Estimates from a network trained on simulations for real and hypothetical materials.

single-layer WSe2/Ru(11-20) / ML-r2SCAN+rVV10 / work per unit area to rigidly separate the interface: 1.42 J/m²
single-layer SnS/Bi(01-12) / ML-r2SCAN+rVV10 / work per unit area to rigidly separate the interface: 0.43 J/m²
single-layer GeS/Ir(110) / ML-r2SCAN+rVV10 / work per unit area to rigidly separate the interface: 4.23 J/m²
single-layer SnO/TaN(100) / ML-r2SCAN+rVV10 / work per unit area to rigidly separate the interface: 1.64 J/m²
single-layer PbI2/ZrSiSe / ML-r2SCAN+rVV10 / work per unit area to rigidly separate the interface: 0.21 J/m²
monolayer Bi2Se3 on TiSe2 / ML-r2SCAN+rVV10 / work per unit area to rigidly separate the interface: 0.25 J/m²
single-layer HfS2/Hf(0001) / ML-r2SCAN+rVV10 / work per unit area to rigidly separate the interface: 2.71 J/m²
single-layer WSe2/Ti(11-20) / ML-r2SCAN+rVV10 / work per unit area to rigidly separate the interface: 1.73 J/m²
single-layer SnS2/Pd(100) / ML-r2SCAN+rVV10 / work per unit area to rigidly separate the interface: 2.22 J/m²
monolayer WSSe (Se side down) on Al(110) / ML-r2SCAN+rVV10 / work per unit area to rigidly separate the interface: 0.48 J/m²
monolayer PdSe2 on Ru(10-11) / ML-r2SCAN+rVV10 / work per unit area to rigidly separate the interface: 4.43 J/m²
single-layer GaS/NiSi2(110) / ML-r2SCAN+rVV10 / work per unit area to rigidly separate the interface: 0.31 J/m²
monolayer TiS3 on Ir(111) / ML-r2SCAN+rVV10 / work per unit area to rigidly separate the interface: 2.11 J/m²
single-layer PtTe2/HfN(100) / ML-r2SCAN+rVV10 / work per unit area to rigidly separate the interface: 1.59 J/m²
single-layer GaSe/CuZn(110) / ML-r2SCAN+rVV10 / work per unit area to rigidly separate the interface: 0.35 J/m²
single-layer ZrNCl/ZrTe2 / ML-r2SCAN+rVV10 / work per unit area to rigidly separate the interface: 0.21 J/m²
single-layer GaS/PtTe / ML-r2SCAN+rVV10 / work per unit area to rigidly separate the interface: 0.26 J/m²
single-layer TiS3/Sn(101) / ML-r2SCAN+rVV10 / work per unit area to rigidly separate the interface: 0.43 J/m²
monolayer TiS3 on Cu(100) / ML-r2SCAN+rVV10 / work per unit area to rigidly separate the interface: 1.55 J/m²
single-layer MoSSe (Se side down)/PdBi2 / ML-r2SCAN+rVV10 / work per unit area to rigidly separate the interface: 0.35 J/m²
single-layer WSSe (Se side down)/Al(100) / ML-r2SCAN+rVV10 / work per unit area to rigidly separate the interface: 0.37 J/m²
single-layer ZrSe2/RuO2(110) / ML-r2SCAN+rVV10 / work per unit area to rigidly separate the interface: 0.33 J/m²
single-layer GaS/ZrSiS / ML-r2SCAN+rVV10 / work per unit area to rigidly separate the interface: 0.26 J/m²
monolayer TiS3 on Sn(100) / ML-r2SCAN+rVV10 / work per unit area to rigidly separate the interface: 0.43 J/m²
single-layer MoS2/W(111) / ML-r2SCAN+rVV10 / work per unit area to rigidly separate the interface: 2.20 J/m²
single-layer BiOI/Ti(10-11) / ML-r2SCAN+rVV10 / work per unit area to rigidly separate the interface: 1.37 J/m²
monolayer α-In2Se3 (tetrahedral In down) on Mg(0001) / ML-r2SCAN+rVV10 / work per unit area to rigidly separate the interface: 1.00 J/m²
single-layer PdS2/PdTe2 / ML-r2SCAN+rVV10 / work per unit area to rigidly separate the interface: 0.30 J/m²
single-layer SnSe/As(01-12) / ML-r2SCAN+rVV10 / work per unit area to rigidly separate the interface: 0.44 J/m²
single-layer PtSe2/Cd(10-10) / ML-r2SCAN+rVV10 / work per unit area to rigidly separate the interface: 0.50 J/m²
monolayer SnO on W(110) / ML-r2SCAN+rVV10 / work per unit area to rigidly separate the interface: 1.87 J/m²
single-layer arsenene/Mo(100) / ML-r2SCAN+rVV10 / work per unit area to rigidly separate the interface: 4.85 J/m²